Approximate values from a learned model for possibly hypothetical materials (not calculations)

ML-r2SCAN run on AlAuCu (C2/m) finished: heat of formation with spin-orbit effects included = -0.28 eV per atom
ML-r2SCAN run on SmVGe2Ir2Pt2 (C2/m) finished: heat of formation with spin-orbit effects included = -0.71 eV per atom
ML-r2SCAN run on Au10Pd2Ni4In2Hf6Ca3 (P4mm) finished: heat of formation with spin-orbit effects included = -0.63 eV per atom
ML-r2SCAN run on ScAuS2 (R-3m) finished: heat of formation with spin-orbit effects included = -1.40 eV per atom
ML-r2SCAN run on CaZr4TlIn4Au2 (Cm) finished: heat of formation with spin-orbit effects included = -0.48 eV per atom
ML-r2SCAN run on Ba3B6SbPd8 (P-4m2) finished: heat of formation with spin-orbit effects included = -0.41 eV per atom
ML-r2SCAN+U run on RaCuCrF7 (C2) finished: heat of formation with spin-orbit effects included = -3.08 eV per atom
ML-r2SCAN run on RuO5C (C2/c) finished: heat of formation with spin-orbit effects included = -1.07 eV per atom
ML-r2SCAN run on Fe3Cu9As12Pd16 (P1) finished: heat of formation with spin-orbit effects included = -0.20 eV per atom
ML-r2SCAN run on Pd9Zn2Y (R-3m) finished: heat of formation with spin-orbit effects included = -0.40 eV per atom
ML-r2SCAN run on Ru2Pd10Nb3Hf (R3m) finished: heat of formation with spin-orbit effects included = -0.37 eV per atom
ML-r2SCAN run on Ga4CuSr (Cmcm) finished: heat of formation with spin-orbit effects included = -0.27 eV per atom